| formula | space group | functional | maximum plasma frequency [eV] |
|---|---|---|---|
| TiPt₂CaGe | P4̄2m | ML-r²SCAN | 3.08 |
| In₂Sb₆Sn | P3̄m1 | ML-r²SCAN | 4.35 |